Estimates for ideal, clean interfaces

a Sr(111) coating on Mo-terminated MoB2(0001) (rhombohedral MoB2 structure) was studied in surrogate r2SCAN+rVV10 (remark: this method has passed no lab check, and failed one on pairs that react), where its work of separation W_sep equals 2.06 J/m².
Within surrogate r2SCAN+rVV10, orthorhombic Ge2ON2(110) covered by monoclinic Ba2ZnO3(010) is found to have a work of separation W_sep of 1.31 J/m².
rhombohedral Sb2Te3(0001) covered by hexagonal Tm(0001) was studied in surrogate r2SCAN+rVV10 (remark: this method failed a lab check: work of separation), where its work of separation W_sep equals 1.91 J/m².
α-W(111) covered by rhombohedral Bi(01-15) was studied in surrogate r2SCAN+rVV10, where its work of separation W_sep equals 2.67 J/m².
Within surrogate r2SCAN+rVV10, cubic AlSb(110) covered by tetragonal CoSn2(100) (remark: this method failed a lab check: work of separation) is found to have a work of separation W_sep of 0.89 J/m².
AlB2-type ThNi2(0001) covered by fcc Au(110) was studied in surrogate r2SCAN+rVV10, where its work of separation W_sep equals 3.12 J/m².
cubic CoO(100) covered by C49 ZrSi2(021) was studied in surrogate r2SCAN+rVV10 (remark: this method failed a lab check: work of separation), where its work of separation W_sep equals 1.31 J/m².
Within surrogate r2SCAN+rVV10, cubic MgPd(110) covered by hexagonal La(0001) is found to have a work of separation W_sep of 2.19 J/m².
bcc K(100) covered by tetragonal Mn3Ga(001) was studied in surrogate r2SCAN+rVV10, where its work of separation W_sep equals 0.86 J/m².
cubic PtAl(110) covered by B2 VTc(110) was studied in surrogate r2SCAN+rVV10, where its work of separation W_sep equals 3.8 J/m².
Within surrogate r2SCAN+rVV10, hexagonal Be(0001) covered by orthorhombic ScSi(010) is found to have a work of separation W_sep of 2.34 J/m².
cubic Si(110) covered by C49 ZrSi2(001) was studied in surrogate r2SCAN+rVV10 (remark: this method failed a lab check: work of separation), where its work of separation W_sep equals 2.12 J/m².